Predictions of a model fitted to DFT for materials that may not exist (not calculations).

[ML-r²SCAN] Y3Si2S8F (No. 15), T = 300 K: percentage share of four-phonon interactions in the scattering of heat-conducting phonons = 14.2
[ML-r²SCAN+rVV10] Zn8In2GeTe7S2 (No. 4), T = 300 K: percentage share of four-phonon interactions in the scattering of heat-conducting phonons = 12.2
[ML-r²SCAN+rVV10] TlP (thallium phosphide) (No. 186), T = 300 K: percentage share of four-phonon interactions in the scattering of heat-conducting phonons = 43.3
[ML-r²SCAN] Ra4ThMo2O12 (No. 166), T = 300 K: percentage share of four-phonon interactions in the scattering of heat-conducting phonons = 15.4
[ML-r²SCAN] Sr2Ca2P2O (No. 139), T = 300 K: percentage share of four-phonon interactions in the scattering of heat-conducting phonons = 11.0
[ML-r²SCAN+rVV10] MgIn2I7F (P-1), at 300 K: percentage share of four-phonon interactions in the scattering of heat-conducting phonons = 19.6
[ML-r²SCAN+rVV10] BeSiBi2S5 (No. 14), T = 300 K: percentage share of four-phonon interactions in the scattering of heat-conducting phonons = 10.9
[ML-r²SCAN+U] MgRhTeO6 (P42nm), at 300 K: percentage share of four-phonon interactions in the scattering of heat-conducting phonons = 2.61
[ML-r²SCAN] Hf7TiCu16Sn8S32 (No. 5), T = 300 K: percentage share of four-phonon interactions in the scattering of heat-conducting phonons = 16.3
[ML-r²SCAN+rVV10] Sc4Te3S3 (No. 160), T = 300 K: percentage share of four-phonon interactions in the scattering of heat-conducting phonons = 6.6
[ML-r²SCAN+U] Al5Mo2O12 (No. 164), T = 300 K: percentage share of four-phonon interactions in the scattering of heat-conducting phonons = 2.40
[ML-r²SCAN] SbO(AsO4) (No. 15), T = 300 K: percentage share of four-phonon interactions in the scattering of heat-conducting phonons = 14.0
[ML-r²SCAN] SrBaAg2P2 (No. 164), T = 300 K: percentage share of four-phonon interactions in the scattering of heat-conducting phonons = 11.7
[ML-r²SCAN+rVV10] Hf7Pd8Sn4Sb4 (No. 119), T = 300 K: percentage share of four-phonon interactions in the scattering of heat-conducting phonons = 3.02
[ML-r²SCAN+U] CaLa2Cr2O7 (No. 2), T = 300 K: percentage share of four-phonon interactions in the scattering of heat-conducting phonons = 9.3
[ML-r²SCAN] CuNb2O6 (copper(II) niobate) (No. 12), T = 300 K: percentage share of four-phonon interactions in the scattering of heat-conducting phonons = 9.0